ML-r²SCAN predicts that tetragonal Al2 Cu4 Pa1 (space group I4/mmm, tetragonal) has a bulk modulus of 137 GPa.
ML-r2SCAN+rVV10 predicts that triclinic B1 Li2 Na1 O8 P2 (space group P-1, triclinic) has a bulk modulus of 68 GPa.